Machine-learning estimates for real and hypothetical materials (not calculations).

At the ML-HSE06 level, La3PdSi2Sb3O18 in P312 shows a predicted E_gap of 3.65 eV. According to ML-r²SCAN+rVV10, Cs2SbBr5 in I4mm has a hole effective mass of 1.96 m_e. According to ML-r²SCAN, BaMg2F6(10-11) surface in P-31m has an ionisation energy of 8.40 eV. At the ML-r²SCAN with HSE06 band edges level, an AuSn contact on diamond(001) (remark: this method failed a lab check) shows a Schottky barrier Φn of 4.53 eV.